Estimates, from a fitted model

# ML-estimated highest phonon frequency [cm⁻¹]; ML-estimated Debye temperature θ_D [kelvin]; ML-estimated thermal conductivity [W/(m K)]
AlV4Se8 (F-43m), 377, 296, 2.0
HgICl, 288, 100, 0.43
Na2Rb3C5, 1946, 202, 1.7
Nb9WO25, 976, 462, 2.5
Mg0.6Cd0.4As2 (I4122), 307, 241, 2.3
TlIn4SbSe8, 242, 164, 0.48
In3Zn4KSe8S, 315, 209, 1.3
CuTi2O5, 824, 544, 3.8
GaClO, 770, 280, 6.4
F15LaRb4Si2, 705, 251, 1.1
Bi2HoNaI10O30, 823, 227, 1.0
Hf3SiC2, 647, 461, 29
Sr0.8Ca0.2CO3, 1549, 417, 1.1
GdRh3 (Pm-3m), 224, 269, 24
NaTaGe3O9, 993, 383, 2.3
PdNa2O2, 536, 373, 4.2